amorphous As20Ge25Si7Te42S6
functional: an ML model of a learned potential
dens.: 4.82 g cm⁻³

amorphous Si25.1Sc13.5O42.9N18.4
functional: an ML model of a learned potential
dens.: 2.98 g cm⁻³

a-Si0.52Y0.41Sc0.07O1.237N0.349
functional: an ML model of a learned potential
dens.: 3.87 g cm⁻³

amorphous As19Si16Te65
functional: an ML model of a learned potential
dens.: 4.89 g cm⁻³

amorphous arsenic-sulfur (14 at.% As and 86 at.% S)
functional: an ML model of a learned potential
dens.: 2.30 g cm⁻³

amorphous Ge35Si11S27Te27
functional: an ML model of a learned potential
dens.: 4.00 g cm⁻³

amorphous Si79Ti21 oxynitride with 24% N
functional: an ML model of a learned potential
dens.: 2.68 g cm⁻³

amorphous Si-Y-La-O (cation ratio Si:Y:La = 50:34:16)
functional: an ML model of a learned potential
dens.: 4.08 g cm⁻³

amorphous As37Sb24Se39
functional: an ML model of a learned potential
dens.: 4.90 g cm⁻³

amorphous gallium-germanium-arsenic-tellurium-sulfur (8 at.% Ga, 28 at.% Ge, 23 at.% As, 5 at.% Te and 36 at.% S)
functional: an ML model of a learned potential
dens.: 3.98 g cm⁻³

amorphous Al-Mg-Ca-Si-O (cation ratio Al:Mg:Ca:Si = 45:29:18:8)
functional: an ML model of a learned potential
dens.: 2.94 g cm⁻³

amorphous Si66Y27La7 oxynitride with 31% N
functional: an ML model of a learned potential
dens.: 3.72 g cm⁻³